lanthanum molybdenum oxide (La6MoO12) (R-3) was studied in ML-GGA-PBEsol, where its modulus of rigidity equals 51 GPa.